Note: every value here is a machine-learned estimate of the named method's result; none was calculated or measured. Some random noise has been added.

For reference, the ML-estimated r2SCAN segregation energy (energy change on moving the dopant from inside the semiconductor to its most stable interface site) for In occupying one Si site at the plane of contact between Ca2N (relaxed from COD 2200084) and Si (111) (remark: an idealized interface) is about -0.69 eV.
The ML-estimated r2SCAN number for the interfacial work of separation of NiAl (110)/Ni2B (112) with 3.5 atoms/nm² of B between film and substrate (remark: not checked against measurements) is 3.1 J/m².
Entry for Be on Ge's site next to La on Ge's site in diamond-cubic Ge (Fd-3m): ML-estimated HSE06 binding energy of the complex (energy released on pairing) for neutral defects = 1.3 eV.
For the Ta_i defect placed at the amorphous TiZrO4-on-Ge (100) interface (remark: an idealized interface; a learned potential made the glass), ML-estimated r2SCAN gives the segregation energy (negative when the best interface site is more stable than a site inside the semiconductor) as about -6.2 eV.
For a F–Ba defect pair (F_{i}–Ba_{W}) in 2H-tungsten disulphide, we find the ML-estimated HSE06 E_b (> 0 is attractive) for neutral pair from neutral constituents to be about 1.0 eV.
For reference, the ML-estimated r2SCAN interfacial segregation energy (energy at the preferred interface site, taking the semiconductor interior as zero) for interstitial Pt where Os meets Si (111) (remark: an idealized interface) is about -1.2 eV.
We consider the Pt (001)-on-ZnO (10-10) interface carrying 0.64 ML of Zr (remark: this method failed a lab check: a work of adhesion's change between two substrates), for which the ML-estimated r²SCAN+rVV10 work of adhesion (energy per area to part the interface into relaxed surfaces, leaving the impurity where the energy is lower) is 2.51 J/m².
Turning to an interstitial Na atom at the boundary between Si (110) and a film of PtSn (relaxed from COD 1539840) (remark: an idealized interface), the ML-estimated r2SCAN dopant segregation energy amounts to about -1.7 eV.
Next is Bi occupying one Si site where SrGe meets Si (110) (remark: an idealized interface), where ML-estimated r2SCAN puts the interface segregation energy (lowest-energy interface site minus semiconductor bulk site) at -1.8 eV.
ML-estimated HSE06 puts the binding energy (drop in energy from two distant neutral defects to one neutral pair) for an adsorbed B atom adjacent to the Ta adatom in 1L-MoTe2 at 0.0 eV.
If you need the dopant segregation energy (positive if the dopant prefers the semiconductor interior to every interface site) for an interstitial Li atom at the interface between HfRu (relaxed from COD 1538250) and Si (110) (remark: an idealized interface), ML-estimated r2SCAN gives -1.2 eV.
Q: What is the ML-estimated r2SCAN minimum segregation energy (interface minus semiconductor interior, at the most favourable site) for an extra Ti atom between lattice sites where amorphous Ta0.8B0.2O2.3 meets Si3Ge (001) (remark: an idealized interface; a learned potential made the glass)? A: -1.5 eV.
For a system consisting of a film of TiN (001) on B-terminated Ta2B (001) with C at an areal density of 10.5 nm^-2 at the interface (remark: not checked against measurements), the ML-estimated r2SCAN relaxed separation energy per unit area is 0.5 J/m².
Checked the ML-estimated r²SCAN+rVV10 work of separation (relaxed, with the impurity staying on whichever surface gives the lower energy) for ZrN (001) coated with Ag (111), with C at 0.47 monolayer coverage at the boundary (remark: this method has passed no lab check, and failed one on pairs that react) and got 1.6 J/m².
For the complex binding energy (neutral pair from neutral constituents, energy released on pairing) for a pair made of substitutional La and substitutional Zn in diamond-cubic germanium, the ML-estimated HSE06 value is 1.31 eV.
For the separation energy per unit area (after relaxation, impurity kept on the side that minimizes the energy) of Cr (110) on NiGe (210) with 12.0 Cl atoms per square nanometre between them (remark: not checked against measurements), ML-estimated r2SCAN yields 0.1 J/m².
The predicted film-substrate work of separation (including relaxation, with the impurity remaining on the surface where it is more stable) for ZrO2-terminated BaZrO3 (001) coated with Ag (111), with N impurities at 2.8e14 cm⁻² at the boundary (remark: not checked against measurements), using ML-estimated r2SCAN, is about 0.8 J/m².
ML-estimated r²SCAN+rVV10 | a layer of Pd (111) on a substrate of TiN (110) with 7.9e14 Cl atoms per square centimetre sandwiched between them (remark: this method has passed no lab check, and failed one on pairs that react) | relaxed separation energy per unit area | 0.7 J/m²
